The (01-12) facet of CeSi<sub>23</sub>N<sub>32</sub> (R-3m) was studied in ML-r2SCAN, where its surface energy equals 2.41 J/m².